Estimated by a model fitted to DFT

Formula & Theory & Remark & Work of separation [J/m²] \\
\hline
film of LaCuO$_3$(01$\bar{1}$2) on Nb$_3$Sn(100) & ML-predicted r2SCAN+rVV10 & - & 7.17 \\
film of CrB$_4$(101) on In(001) & ML-predicted r2SCAN+rVV10 & - & 1.82 \\
film of ScTe(10$\bar{1}$3) on FeCo(110) & ML-predicted r2SCAN+rVV10 & - & 2.68 \\
Ca(111)/ZrSi(111) (FeB type) interface & ML-predicted r2SCAN+rVV10 & this method has passed no lab check, and failed one on pairs that react & 1.85 \\